Estimates for ideal, clean interfaces

Compound & Method & Remark & Work of separation W_sep [J/m²] \\
\hline
MgO(100)/Li2CeP2(0001) interface & ML-estimated r2SCAN+rVV10 & - & 0.53 \\
Ba2Nb5O9(001)/LiO(10-12) interface & ML-estimated r2SCAN+rVV10 & this method failed a lab check: work of separation & 2.24 \\
In(110)/Ir(110) interface & ML-estimated r2SCAN+rVV10 & - & 3.74 \\
hexagonal BN(0001)/LiI(100) interface & ML-estimated r2SCAN+rVV10 & - & 0.24 \\
Cmcm ZrTe5(010) on P6/mmm AlB2(0001) & ML-estimated r2SCAN+rVV10 & - & 0.63 \\
Fd-3m LaPt2(110) on P63/mmc Nb2AlC(0001) & ML-estimated r2SCAN+rVV10 & - & 4.15 \\
P4/nmm ThOS(001) on I-42m Cu2HgSiTe4(001) & ML-estimated r2SCAN+rVV10 & - & 0.4 \\
Nb5Si3(101)/HfS2(0001) interface & ML-estimated r2SCAN+rVV10 & this method failed a lab check: work of separation & 1.62 \\
TiAl(101) on TaB(101) (CrB structure) & ML-estimated r2SCAN+rVV10 & this method has passed no lab check, and failed one on pairs that react & 4 \\
Ir(110)/PrH2(110) interface & ML-estimated r2SCAN+rVV10 & - & 4.06 \\
TiN(100)/Cu2CdSiS4(010) interface & ML-estimated r2SCAN+rVV10 & this method failed a lab check: work of separation & 0.73 \\
RhTe(10-10)/Ta3Al2C(110) interface & ML-estimated r2SCAN+rVV10 & - & 2.79 \\
NiF2(100)/NaMgF3(001) interface & ML-estimated r2SCAN+rVV10 & - & 1.36 \\
Fm-3m Pt(110) on Pnma SrRuO3(100) & ML-estimated r2SCAN+rVV10 & - & 2.83 \\
OsAs2(101)/CuScS2(11-20) interface & ML-estimated r2SCAN+rVV10 & - & 1.53 \\
P63/mmc Cr2AlC(0001) on P63/mmc Sr(10-11) & ML-estimated r2SCAN+rVV10 & - & 2.14 \\
Au(111)/TmTl(111) interface & ML-estimated r2SCAN+rVV10 & - & 2.6 \\
t-ZrO2(101)/ZnSe2(110) interface & ML-estimated r2SCAN+rVV10 & - & 0.67 \\
Pd16S7(110)/cubic C(100) interface & ML-estimated r2SCAN+rVV10 & this method failed a lab check: work of separation & 4.54 \\
TiSe2(0001)/GdGaO3(100) interface & ML-estimated r2SCAN+rVV10 & this method failed a lab check: work of separation & 0.53 \\
tetragonal MoO2(101)/PtCoO2(0001) interface & ML-estimated r2SCAN+rVV10 & - & 4.03 \\
AuSn4(110)/ThRh3(100) interface & ML-estimated r2SCAN+rVV10 & - & 3.89 \\
Mg(10-11)/Hf3Si2(110) interface & ML-estimated r2SCAN+rVV10 & - & 2.61 \\
Sb2S3(100)/NaYS2(10-14) interface & ML-estimated r2SCAN+rVV10 & - & 0.31 \\
Im-3m W(110) on Pn-3m SiC2N4(110) & ML-estimated r2SCAN+rVV10 & this method failed a lab check: work of separation & 1.13 \\
P4/nmm Ta2Se(001) on Pm-3n Nb3Au(100) & ML-estimated r2SCAN+rVV10 & - & 1.63 \\
FeB(110)/NaI(100) interface & ML-estimated r2SCAN+rVV10 & this method failed a lab check: work of separation & 0.3 \\
triclinic HfZrO4(101) [baddeleyite (-101)]/SrF2(110) interface & ML-estimated r2SCAN+rVV10 & - & 1.35 \\
Fm-3m Pt(100) on Fd-3m LaRu2(100) & ML-estimated r2SCAN+rVV10 & - & 4.6 \\
Cr(110)–Si-terminated 312 MAX-structured Ti3SiC2(0001) interface & ML-estimated r2SCAN+rVV10 & this method has passed no lab check, and failed one on pairs that react & 4.47 \\
P6/mmm ScB2(11-20) on Fd-3m YPt2(100) & ML-estimated r2SCAN+rVV10 & - & 3.61 \\
Cu(110)/SrCuAs(0001) interface & ML-estimated r2SCAN+rVV10 & this method failed a lab check: work of separation & 1.15 \\